TaRu on GaAs(001)
functional: ML-r2SCAN with HSE06 band edges
remark: this method failed a lab check
Φ_Bn: 0.63 eV

C11H13NO3 (P21)
functional: ML-r2SCAN+rVV10
rigidity modulus: 5.6 GPa

hexagonal C(0001)/orthorhombic Ge2ON2(110) contact, coincidence cell 2
functional: ML-r2SCAN+rVV10 with HSE06 band edges
remark: this method failed a lab check
Φ_Bn: 1.36 eV

AlGe2Se (P-3m1), Se antisite on the Ge site (SeGe)
functional: ML-DD-RSH-CAM
remark: further charges may be stable
(+1/0) charge transition level above the VBM: 0.46 eV

PbZrO3/CaSnO3 on LaAl0.25Sc0.75O3(001)
functional: an ML model of a dielectric-dependent hybrid with spin–orbit coupling
remark: this method failed a lab check
ΔE_c (CaSnO3 relative to PbZrO3): -0.05 eV

melt-quenched amorphous silicon calcium oxynitride (Si0.84Ca0.16O0.998N0.561)
functional: ML-r2SCAN
remark: a learned potential made the glass
DC dielectric constant: 7.15

GdO4N (Aem2)
functional: ML-r2SCAN+rVV10
E_f: -1.82 eV per atom

Sn3GaPd4Ca2 (P-4m2)
functional: ML-r2SCAN
estimated E_g: 0.00 eV

Mg3SiO (Imma)
functional: ML-r2SCAN
electronic dielectric constant: 12.4

W3CrBa4N6O6 (Pna21)
functional: ML-HSE06
estimated E_g: 1.67 eV

Ti7Ge16O48Se (P1)
functional: ML-HSE06
E_f: -2.05 eV per atom

Ga3Cu2Ba (Cmcm)
functional: ML-r2SCAN
E_f: -0.36 eV per atom

ZnSrPF (P4/nmm), Fe atom occupying a Zn lattice site (FeZn)
functional: ML-HSE06
remark: further charges may be stable
(+1/0) charge transition level above the VBM: 0.41 eV

Nb (P63/mmc), titanium dissolved at low concentration
functional: ML-r2SCAN
heat of solution with respect to the pure elemental solute: 0.02 eV

Y4CuSiIr2 (Pc)
functional: ML-r2SCAN
E_f: -0.78 eV per atom

Ga3Co4B3Ir4 (C2/m), (10-1) surface plane
functional: an ML model of the study of adsorption in HSE06 (starting from r2SCAN's structures)
HSE06 adsorption energy of COOH: -1.39 eV

Mg13Pd (P63/m)
functional: ML-r2SCAN
E_f: -0.09 eV per atom

CdSe (P63mc), (20-21) surface plane
functional: ML-r2SCAN
E_vac − E_VBM: 5.89 eV

amorphous Ti71Y26Si3 oxide
functional: ML-r2SCAN
remark: a learned potential made the glass
E_form: -3.02 eV per atom

K7Ca4N45 (P-1)
functional: ML-r2SCAN
effective hole mass: 15.2 m_0

largely disordered Al3Ir gate on a-HfO2, with 4.5 O/nm² at the interface
functional: ML-r2SCAN
remark: a learned potential made the glass
work of separation with slabs frozen at the interface geometry: 3.51 J m-2

FeTi2 (Pnma)
functional: ML-r2SCAN
bulk resistivity at room temperature: 82 μΩ cm

Zr4RbO8 (C2/m)
functional: ML-r2SCAN+U
rigidity modulus: 28.1 GPa

GeSe monolayer supported on Rh(111)
functional: ML-r2SCAN+rVV10
unrelaxed interfacial cleavage energy: 2.42 J m-2